Surrogate-model predictions

We ran ML-predicted r2SCAN+rVV10 on Fm-3m Al(110) on P-62m CaAgP(10-10) (remark: this method failed a lab check: work of separation) and found that its work of separation is 1.7 J/m².
We ran ML-predicted r2SCAN+rVV10 on orthorhombic ScGe2 (021)/cubic Ca (110) and found that its work of separation is 2.1 J/m².
We ran ML-predicted r2SCAN+rVV10 on tetragonal FePt (001)/trigonal Sm2O2S (01-11) (remark: this method failed a lab check: work of separation) and found that its work of separation is 2.1 J/m².
We ran ML-predicted r2SCAN+rVV10 on orthorhombic SrCaSn (001)/rhombohedral B (10-11) and found that its work of separation is 2.3 J/m².